Estimates for ideal, clean interfaces

P4/mmm NbRu(111) on Cmmm Ta5B6(010); ML-predicted r2SCAN+rVV10; interfacial work of separation 5.92 J m-2
Cd(0001)/LaInO3(010); ML-predicted r2SCAN+rVV10 (remark: this method failed a lab check: a work of adhesion's change between two substrates); interfacial work of separation 1.8 J m-2
orthorhombic PtF4(110) covered by cubic Pt(110); ML-predicted r2SCAN+rVV10 (remark: this method failed a lab check: work of separation); interfacial work of separation 1.48 J m-2
Li(110)/W-terminated W2B(001); ML-predicted r2SCAN+rVV10 (remark: this method has passed no lab check, and failed one on pairs that react); interfacial work of separation 2.5 J m-2